Estimated by a model fitted to DFT

zinc-blende GeSi, vacancy-Cu pair (V$_{\mathrm{Si}}$–Cu$_{\mathrm{i}}$), ordered alloy structure / estimated HSE06 (remark: shallow levels aren't counted) / (0/1-) level relative to the valence band maximum 0.45 eV
4H-SiC [P63mc], In on Si's site next to Te on C's site / ML-estimated HSE06 (remark: shallow levels aren't counted) / (1+/1-) level relative to the valence band maximum 2.81 eV
TeZn [F$\bar{4}$3m, cubic], Ge-N pair (Ge$_{\mathrm{Zn}}$–N$_{\mathrm{Te}}$) / surrogate HSE06 / binding energy of the complex for Fermi energy at the valence band edge (> 0 is attractive) 0.87 eV
HfO$_4$Zr [Pc, monoclinic], Ta-H pair (Ta$_{\mathrm{Zr}}$–H$_{\mathrm{i}}$), ordered alloy structure / estimated HSE06 / binding energy of the complex for neutral defects (> 0 is attractive) 2.3 eV
cubic O$_3$Sc$_2$ [Ia$\bar{3}$, cubic], vacancy-C pair (V$_{\mathrm{Sc}}$–C$_{\mathrm{i}}$) / ML-HSE06 / binding energy of the complex for neutral defects (> 0 is attractive) 7.74 eV
C [Fd-3m], Nb migration by the interstitial mechanism, diamond-cubic, charge +1 / ML-r²SCAN / migration barrier 3.19 eV
zinc-blende GaSb [F$\bar{4}$3m, cubic], N-Sb pair (N$_{\mathrm{Sb}}$–Sb$_{\mathrm{i}}$) / ML-predicted HSE06 / binding energy of the complex for N$_{\mathrm{Sb}}^{×}$ + Sb$_{\mathrm{i}}^{•}$ -> (N$_{\mathrm{Sb}}$-Sb$_{\mathrm{i}}$)$^{•}$ (> 0 is attractive) 0.82 eV
ZB AsGa, Sn-Na pair (Sn$_{\mathrm{Ga}}$–Na$_{\mathrm{i}}$) / surrogate HSE06 / binding energy of the complex for Sn$_{\mathrm{Ga}}^{•}$ + Na$_{\mathrm{i}}^{•}$ + 2 e⁻ -> (Sn$_{\mathrm{Ga}}$-Na$_{\mathrm{i}}$)$^{×}$ (> 0 is attractive) -0.03 eV
sapphire (Al$_2$O$_3$), B-In pair (B$_{\mathrm{Al}}$–In$_{\mathrm{Al}}$) / estimated HSE06 (remark: shallow levels aren't counted) / (0/2-) level relative to the valence band maximum 7.04 eV
wurtzite GaN [P6$_3$mc, hexagonal], C-K pair (C$_{\mathrm{N}}$–K$_{\mathrm{i}}$) / surrogate HSE06 / binding energy of the complex for C$_{\mathrm{N}}^{×}$ + K$_{\mathrm{i}}^{•}$ -> (C$_{\mathrm{N}}$-K$_{\mathrm{i}}$)$^{•}$ (> 0 is attractive) 0.26 eV
AlAs [F$\bar{4}$3m, cubic], migration of the La$_{\mathrm{Al}}$–V$_{\mathrm{Al}}$ pair, zinc-blende, triply negative / ML-r²SCAN / migration barrier 2.3 eV
wurtzite AlN [P63mc], As on N's site next to Be on Al's site / surrogate HSE06 / binding energy of the complex for As$_{\mathrm{N}}^{•••}$ + Be$_{\mathrm{Al}}^{×}$ -> (As$_{\mathrm{N}}$-Be$_{\mathrm{Al}}$)$^{•••}$ (> 0 is attractive) 2.83 eV
CaF$_2$ [Fm$\bar{3}$m, cubic], migration of the As$_{\mathrm{Ca}}$–V$_{\mathrm{Ca}}$ pair, fluorite-type, singly negative / estimated HSE06 / migration barrier 1.84 eV
rutile SnO2 [P42/mnm], Ca on Sn's site next to interstitial C / ML-estimated HSE06 / binding energy of the complex for Fermi energy at the conduction band edge (> 0 is attractive) 2.07 eV
rutile O$_2$Ti, Cl-Ga pair (Cl$_{\mathrm{O}}$–Ga$_{\mathrm{Ti}}$) / surrogate HSE06 (remark: shallow levels aren't counted) / (2+/0) level relative to the valence band maximum 0.51 eV
tungstenite (S$_2$W) [P6$_3$/mmc, hexagonal], Ba-Mo pair (Ba$_{\mathrm{W}}$–Mo$_{\mathrm{W}}$) / ML-predicted HSE06 / binding energy of the complex for Ba$_{\mathrm{W}}^{×}$ + Mo$_{\mathrm{W}}^{×}$ -> (Ba$_{\mathrm{W}}$-Mo$_{\mathrm{W}}$)$^{×}$ (> 0 is attractive) 0.11 eV
2H-MoS$_2$ [P6$_3$/mmc, hexagonal], As-Cu pair (As$_{\mathrm{Mo}}$–Cu$_{\mathrm{Mo}}$) / surrogate HSE06 / binding energy of the complex for Fermi energy at the conduction band edge (> 0 is attractive) -0.5 eV
tetragonal O$_3$SrTi, Zn-Sr pair (Zn$_{\mathrm{Sr}}$–Sr$_{\mathrm{i}}$) / ML-estimated HSE06 / binding energy of the complex for neutral defects (> 0 is attractive) 1.09 eV
CoSi$_2$ [Fm$\bar{3}$m, cubic], migration of the Br$_{\mathrm{Co}}$–V$_{\mathrm{Co}}$ pair, fluorite-type / ML-r²SCAN / migration barrier 2.97 eV
OZn [P6$_3$mc, hexagonal], Ni diffusing interstitially, wurtzite, triply positive / ML-predicted r²SCAN / migration barrier 0.91 eV
h-BN [P63/mmc], Si on B's site next to Y on B's site / ML-estimated HSE06 / binding energy of the complex for Si$_{\mathrm{B}}^{•}$ + Y$_{\mathrm{B}}^{×}$ -> (Si$_{\mathrm{B}}$-Y$_{\mathrm{B}}$)$^{•}$ (> 0 is attractive) 0.5 eV
rhombohedral AlLaO$_3$, Cd-Ge pair (Cd$_{\mathrm{Al}}$–Ge$_{\mathrm{Al}}$) / ML-predicted HSE06 / binding energy of the complex for Fermi energy at the conduction band edge (> 0 is attractive) 0.07 eV
HfO2 [Pca21], Lu on Hf's site next to Zr on Hf's site / ML-HSE06 / binding energy of the complex for Fermi energy at the conduction band edge (> 0 is attractive) -0.41 eV
quartz (O$_2$Si) [P3$_2$21, trigonal], B-Hf pair (B$_{\mathrm{Si}}$–Hf$_{\mathrm{Si}}$) / ML-estimated HSE06 (remark: shallow levels aren't counted) / (0/1-) level's depth below the conduction band minimum 5.68 eV
Cu$_2$O [Pn$\bar{3}$m, cubic], Br diffusing interstitially, cuprite, singly positive / estimated HSE06 / migration barrier 0.43 eV
diamond cubic Si [Fd-3m], interstitial Cr next to interstitial vanadium (V, which isn't a vacancy) / ML-HSE06 / binding energy of the complex for Cr$_{\mathrm{i}}^{•}$ + vanadium$_{\mathrm{i}}^{•}$ -> (Cr$_{\mathrm{i}}$-vanadium$_{\mathrm{i}}$)$^{••}$ (> 0 is attractive) 0.33 eV
diamond-cubic Ge [Fd-3m], Pd on Ge's site next to S on Ge's site / estimated HSE06 (remark: shallow levels aren't counted) / (2+/1+) level relative to the valence band maximum 0.04 eV
monoclinic ZrO2 [P21/c], Sn on Zr's site next to interstitial Mn / ML-predicted HSE06 (remark: shallow levels aren't counted) / (0/1-) level relative to the valence band maximum 4.13 eV
hexagonal La2O3 [P-3m1], C on La's site next to Li on La's site / ML-estimated HSE06 (remark: shallow levels aren't counted) / (3-/5-) level relative to the valence band maximum 4.3 eV
HfSiO4 [I41/amd], N on O's site next to Zn on Hf's site / surrogate HSE06 / binding energy of the complex for neutral defects (> 0 is attractive) 2.93 eV
AsB [F$\bar{4}$3m, cubic], La diffusing interstitially, zinc-blende, triply positive / ML-predicted HSE06 / migration barrier 2.35 eV
β-Si3N4 [P63/m], Si on N's site next to Ta on Si's site / estimated HSE06 / binding energy of the complex for Fermi energy at mid-gap (> 0 is attractive) 0.7 eV